Estimates, from a fitted model

# ML-estimated band-gap energy [eV]; ML-estimated electronic dielectric constant
Li0.32Na0.68AsSe2 = 1.7 7.3
BaCl₄Cu = 2.6 3.19
P6₃/m Nd₃W₀.₈₅Te₀.₁₅Cl₃O₆ = 3.5 4.27
Sr₀.₉₆Ca₀.₀₄PrI₄ = 2.0 4.42
In0.1Ga0.9As = 1.3 11.1
AgO₅SiTa = 3.9 3.86
Br0.99Cl0.01 = 2.1 5.2
BaGeIn₂Se₆ = 2.1 6.5
Si0.99Ge0.01 = 1.1 11.7
Rb3GaRh2Se6 = 1.2 5.9
MnSr2S6Se2O = 2.0 5.5
Ca3N1.95O0.05 = 1.7 5.2
AsOPrS3 = 2.6 5.1
B₆Ba₈CaN₁₂ = 3.1 4.13
Ce₃La₂Mo₄O₁₆ = 1.2 5.7
Mn3BeTe4 = 1.8 8.0
Cu₁.₈₄Li₀.₁₆GeS₃ = 1.7 8.1
Ba₃In₀.₅Tm₁.₅As₄S₁₆ = 2.4 5.2
TiSiTe6 = 0.51 18.5
Si₀.₉₅Pb₀.₀₅ = 0.70 13.3
Bi₄Ge₀.₄₃Si₂.₅₇O₁₂ = 4.3 4.15
Cmcm CsErHgTe₃ = 1.7 7.1
Lu₀.₃Pr₀.₇VO₄ = 3.4 3.97
TlO2Si3Br4 = 3.3 3.92